Estimates for ideal, clean interfaces

{"compound": "AuZn (100) on an AuSn4 (110) substrate", "method": "surrogate r²SCAN+rVV10", "work of separation [J/m²]": 1.51}
{"compound": "AgMg(110) on V-ended V2AlC(0001) (211 MAX structure)", "method": "surrogate r²SCAN+rVV10", "remark": "this method has passed no lab check, and failed one on pairs that react", "work of separation [J/m²]": 3.31}
{"compound": "MnIr (101) on a NbAu2 (10-10) substrate", "method": "surrogate r²SCAN+rVV10", "work of separation [J/m²]": 4.51}
{"compound": "C2/m CuAl(001) on R-3m HgIn(10-14)", "method": "surrogate r²SCAN+rVV10", "work of separation [J/m²]": 2.01}
{"compound": "cubic ZrO2 (110) on a Sr2SnS4 (100) substrate", "method": "surrogate r²SCAN+rVV10", "work of separation [J/m²]": 0.84}
{"compound": "Pbcn Mo2C(010) on P63mc BeO(0001)B", "method": "surrogate r²SCAN+rVV10", "remark": "this method failed a lab check: work of separation", "work of separation [J/m²]": 1.74}
{"compound": "Cd (0001) in contact with V2C (110)", "method": "surrogate r²SCAN+rVV10", "remark": "this method has passed no lab check, and failed one on pairs that react", "work of separation [J/m²]": 2.27}
{"compound": "ThTe (110) on a V3Sb (110) substrate", "method": "surrogate r²SCAN+rVV10", "work of separation [J/m²]": 3.1}
{"compound": "ScRh3 (110) on a PbSe (110) substrate", "method": "surrogate r²SCAN+rVV10", "remark": "this method failed a lab check: work of separation", "work of separation [J/m²]": 2.24}
{"compound": "HfB12 (111) on an Os (0001) substrate", "method": "surrogate r²SCAN+rVV10", "work of separation [J/m²]": 6.48}
{"compound": "Pm-3m LaSn3(100) on Pm-3m HoTl(110)", "method": "surrogate r²SCAN+rVV10", "work of separation [J/m²]": 1.72}
{"compound": "Ca3WO6 (010) on a CaF2 (110) substrate", "method": "surrogate r²SCAN+rVV10", "work of separation [J/m²]": 1.18}
{"compound": "Co2AlSi2 (0001) on a Mg (0001) substrate", "method": "surrogate r²SCAN+rVV10", "work of separation [J/m²]": 2.01}
{"compound": "Ta2Te3 (20-1) on a TaB (010) substrate", "method": "surrogate r²SCAN+rVV10", "work of separation [J/m²]": 1.98}
{"compound": "Pd7Se4 (010) on a Pt (100) substrate", "method": "surrogate r²SCAN+rVV10", "work of separation [J/m²]": 2.76}
{"compound": "TaSi2 (10-10) on a CaZrO3 (001) substrate", "method": "surrogate r²SCAN+rVV10", "remark": "this method failed a lab check: work of separation", "work of separation [J/m²]": 1.99}
{"compound": "Fe2B (101) on a CoGe (110) substrate", "method": "surrogate r²SCAN+rVV10", "work of separation [J/m²]": 3.65}
{"compound": "Au (111) on a SrF2 (110) substrate", "method": "surrogate r²SCAN+rVV10", "remark": "this method failed a lab check: work of separation", "work of separation [J/m²]": 0.46}
{"compound": "Li2Te (110) on a Sb2S3 (100) substrate", "method": "surrogate r²SCAN+rVV10", "work of separation [J/m²]": 0.29}
{"compound": "P4/nmm PbClF(001) on Pnma CuSbS2(001)", "method": "surrogate r²SCAN+rVV10", "work of separation [J/m²]": 0.25}
{"compound": "Fm-3m Ir(100) on Fm-3m NaF(100)", "method": "surrogate r²SCAN+rVV10", "remark": "this method failed a lab check: work of separation", "work of separation [J/m²]": 0.41}
{"compound": "TaRu (101) on a CdZnTe2 (112) [zincblende (110)] substrate", "method": "surrogate r²SCAN+rVV10", "remark": "this method failed a lab check: work of separation", "work of separation [J/m²]": 1.89}
{"compound": "Pb (111) on a Rh2S3 (100) substrate", "method": "surrogate r²SCAN+rVV10", "remark": "this method failed a lab check: work of separation", "work of separation [J/m²]": 1.31}
{"compound": "TiC (100) on a VRh3 (100) substrate", "method": "surrogate r²SCAN+rVV10", "work of separation [J/m²]": 3.99}
{"compound": "NbB2 (11-20) on a Cr2O3 (01-12) substrate", "method": "surrogate r²SCAN+rVV10", "remark": "this method failed a lab check: work of separation", "work of separation [J/m²]": 2.01}
{"compound": "Pnnm CaBr2(110) on R-3 Y6WO12(10-11)", "method": "surrogate r²SCAN+rVV10", "work of separation [J/m²]": 1.02}
{"compound": "Al (110) on a TaSb2 (10-1) substrate", "method": "surrogate r²SCAN+rVV10", "work of separation [J/m²]": 1.18}
{"compound": "Pt (111) on a KLaS2 (10-11) substrate", "method": "surrogate r²SCAN+rVV10", "remark": "this method failed a lab check: work of separation", "work of separation [J/m²]": 1.29}
{"compound": "HfW2 (111) on a LaRh2 (111) substrate", "method": "surrogate r²SCAN+rVV10", "work of separation [J/m²]": 5.05}
{"compound": "Rh (100) on a LaOF (100) substrate", "method": "surrogate r²SCAN+rVV10", "remark": "this method failed a lab check: work of separation", "work of separation [J/m²]": 1.15}
{"compound": "Cr (110) in contact with TiO2-ended BaTiO3 (001)", "method": "surrogate r²SCAN+rVV10", "remark": "this method failed a lab check: a work of adhesion's change between two substrates", "work of separation [J/m²]": 2.39}
{"compound": "TaSe3 (10-1) on a Ti2GaC (0001) substrate", "method": "surrogate r²SCAN+rVV10", "work of separation [J/m²]": 2.75}